MoC(10−11) with a Na(110) overlayer was studied in ML-r2SCAN+rVV10 (remark: this method failed a lab check), where its work of adhesion (lesser of the work of separation and twice the metal surface energy) equals 0.5 J/m².

ZrSiO4(101) with a CuZn(110) overlayer was studied in ML-r2SCAN+rVV10 (remark: this method failed a lab check), where its work of adhesion (lesser of the work of separation and twice the metal surface energy) equals 1.1 J/m².

Bi(0001) on Si3N4(0001) (α-silicon nitride structure) was studied in ML-r2SCAN+rVV10 (remark: this method failed a lab check), where its work of adhesion (lesser of the work of separation and twice the metal surface energy) equals 0.43 J/m².

Within ML-r2SCAN+rVV10, MoN(10−11) with a Nb(110) overlayer (remark: this method failed a lab check) is found to have a work of adhesion (lesser of the work of separation and twice the metal surface energy) of 4.7 J/m².

Within ML-r2SCAN+rVV10, Ta2C(01−12) with an Ir(111) overlayer (remark: this method failed a lab check) is found to have a work of adhesion (lesser of the work of separation and twice the metal surface energy) of 4.7 J/m².

SrMoO4(001) with a Cu(111) overlayer was studied in ML-r2SCAN+rVV10 (remark: this method failed a lab check), where its work of adhesion (lesser of the work of separation and twice the metal surface energy) equals 0.6 J/m².

Within ML-r2SCAN+rVV10, MgCO3(10−14) with a Ti(0001) overlayer (remark: this method failed a lab check) is found to have a work of adhesion (lesser of the work of separation and twice the metal surface energy) of 1.2 J/m².

TeO2(100) with a Nb(110) overlayer was studied in ML-r2SCAN+rVV10 (remark: this method failed a lab check), where its work of adhesion (lesser of the work of separation and twice the metal surface energy) equals 3.1 J/m².

B-ended VB2(0001) with a Fe(110) overlayer was studied in ML-r2SCAN+rVV10 (remark: this method failed a lab check), where its work of adhesion (lesser of the work of separation and twice the metal surface energy) equals 5 J/m².

Within ML-r2SCAN+rVV10, Ce(001) on HfSiO4(101) (zircon structure) (remark: this method failed a lab check) is found to have a work of adhesion (lesser of the work of separation and twice the metal surface energy) of 1.8 J/m².

Mo(110) on B-ended ReB2(0001) (rhenium diboride structure) was studied in ML-r2SCAN+rVV10 (remark: this method failed a lab check), where its work of adhesion (lesser of the work of separation and twice the metal surface energy) equals 4.6 J/m².

Within ML-r2SCAN+rVV10, V2C(110) with a Sb(0001) overlayer (remark: this method failed a lab check) is found to have a work of adhesion (lesser of the work of separation and twice the metal surface energy) of 0.6 J/m².

Within ML-r2SCAN+rVV10, BaF2(110) with a Ni(111) overlayer (remark: this method failed a lab check) is found to have a work of adhesion (lesser of the work of separation and twice the metal surface energy) of 0.5 J/m².

TaSi2(0001) with a Fe(110) overlayer was studied in ML-r2SCAN+rVV10 (remark: this method failed a lab check), where its work of adhesion (lesser of the work of separation and twice the metal surface energy) equals 4.7 J/m².

Ga-ended Ti2GaC(0001) with a Ru(0001) overlayer was studied in ML-r2SCAN+rVV10 (remark: this method failed a lab check), where its work of adhesion (lesser of the work of separation and twice the metal surface energy) equals 4.3 J/m².

Within ML-r2SCAN+rVV10, RuB2(110) with a TiAl(101) overlayer (remark: this method failed a lab check) is found to have a work of adhesion (lesser of the work of separation and twice the metal surface energy) of 4.1 J/m².

Within ML-r2SCAN+rVV10, Ni(001) on CaMoO4(001) (scheelite structure) (remark: this method failed a lab check) is found to have a work of adhesion (lesser of the work of separation and twice the metal surface energy) of 1.2 J/m².

LaAlO3(10−10) with a Zn(0001) overlayer was studied in ML-r2SCAN+rVV10 (remark: this method failed a lab check), where its work of adhesion (lesser of the work of separation and twice the metal surface energy) equals 0.7 J/m².

Within ML-r2SCAN+rVV10, La(111) on PdCoO2(01−12) (delafossite structure) (remark: this method failed a lab check) is found to have a work of adhesion (lesser of the work of separation and twice the metal surface energy) of 1.7 J/m².

B-ended MoB2(0001) with a Cr(110) overlayer was studied in ML-r2SCAN+rVV10 (remark: this method failed a lab check), where its work of adhesion (lesser of the work of separation and twice the metal surface energy) equals 4.6 J/m².

Within ML-r2SCAN+rVV10, anatase-structured TiO2(001) with a Cu(111) overlayer (remark: this method failed a lab check) is found to have a work of adhesion (lesser of the work of separation and twice the metal surface energy) of 1.1 J/m².

Within ML-r2SCAN+rVV10, NbC(001) with a Ni(111) overlayer (remark: this method failed a lab check) is found to have a work of adhesion (lesser of the work of separation and twice the metal surface energy) of 3.3 J/m².

Fe(110) on Al-ended Ta2AlC(0001) (211 MAX structure) was studied in ML-r2SCAN+rVV10 (remark: this method failed a lab check), where its work of adhesion (lesser of the work of separation and twice the metal surface energy) equals 4.2 J/m².

diamond-structured C(110) with a Pt(111) overlayer was studied in ML-r2SCAN+rVV10 (remark: this method failed a lab check), where its work of adhesion (lesser of the work of separation and twice the metal surface energy) equals 4.2 J/m².

Within ML-r2SCAN+rVV10, Sc2O3(110) with a Zr(0001) overlayer (remark: this method failed a lab check) is found to have a work of adhesion (lesser of the work of separation and twice the metal surface energy) of 1.9 J/m².

MgTiO3(0001) with an Al(001) overlayer was studied in ML-r2SCAN+rVV10 (remark: this method failed a lab check), where its work of adhesion (lesser of the work of separation and twice the metal surface energy) equals 0.9 J/m².

Within ML-r2SCAN+rVV10, GaN(10−10) with a TiN(001) overlayer (remark: this method failed a lab check) is found to have a work of adhesion (lesser of the work of separation and twice the metal surface energy) of 1.4 J/m².

Cu3Au(111) on TiO2(101) (rutile structure) was studied in ML-r2SCAN+rVV10 (remark: this method failed a lab check), where its work of adhesion (lesser of the work of separation and twice the metal surface energy) equals 0.9 J/m².

Within ML-r2SCAN+rVV10, AlN(11−20) with a Pd(001) overlayer (remark: this method failed a lab check) is found to have a work of adhesion (lesser of the work of separation and twice the metal surface energy) of 2.4 J/m².

Cd(0001) on MgSiN2(100) (β-NaFeO2 structure) was studied in ML-r2SCAN+rVV10 (remark: this method failed a lab check), where its work of adhesion (lesser of the work of separation and twice the metal surface energy) equals 0.9 J/m².

Within ML-r2SCAN+rVV10, LaB6(111) with a TiN(001) overlayer (remark: this method failed a lab check) is found to have a work of adhesion (lesser of the work of separation and twice the metal surface energy) of 1.3 J/m².

BeAl2O4(101) with a V(110) overlayer was studied in ML-r2SCAN+rVV10 (remark: this method failed a lab check), where its work of adhesion (lesser of the work of separation and twice the metal surface energy) equals 2.2 J/m².